Machine-learning estimates, not calculations

{"formula": "monoclinic ZrO2", "sg": "P21/c", "case": "F on O's site next to P on O's site", "xc": "estimated DFT-HSE06", "remark": "shallow levels aren't counted", "(3+/2+) defect level above the top of the valence band [eV]": 2.31}
{"formula": "diamond cubic silicon", "sg": "Fd3̄m, No. 227", "case": "defect pair of a Be interstitial defect and a substitutional Ag atom", "xc": "surrogate DFT-HSE06", "remark": "shallow levels aren't counted", "(0/−) defect level above the top of the valence band [eV]": 0.88}
{"formula": "wurtzite aluminum nitride", "case": "defect pair of a Na interstitial defect and Mo on the Al site", "xc": "surrogate DFT-HSE06", "remark": "shallow levels aren't counted", "(3+/2+) defect level above the top of the valence band [eV]": 1.33}
{"formula": "rock-salt magnesium oxide", "case": "defect pair of a Li interstitial defect and a H interstitial defect", "xc": "estimated DFT-HSE06", "remark": "shallow levels aren't counted", "(2+/0) defect level above the top of the valence band [eV]": 4.29}
{"formula": "C (carbon)", "sg": "Fd3̄m, No. 227", "case": "defect pair of a substitutional Sn atom and a substitutional Bi atom", "xc": "ML-estimated DFT-HSE06", "remark": "shallow levels aren't counted", "(0/−) defect level above the top of the valence band [eV]": 3.31}
{"formula": "hexagonal gallium nitride", "case": "defect pair of a Ga self-interstitial and a C interstitial defect", "xc": "surrogate DFT-HSE06", "remark": "shallow levels aren't counted", "(3+/2+) defect level above the top of the valence band [eV]": 1.1}
{"formula": "4H-SiC", "sg": "P63mc", "case": "B on Si's site next to Ga on C's site", "xc": "ML-DFT-HSE06", "remark": "shallow levels aren't counted", "(−/2−) defect level above the top of the valence band [eV]": 2.35}
{"formula": "zircon-type hafnium silicate", "case": "defect pair of Te on the O site and In on the Hf site", "xc": "ML-DFT-HSE06", "remark": "shallow levels aren't counted", "(3+/2+) defect level above the top of the valence band [eV]": 1.17}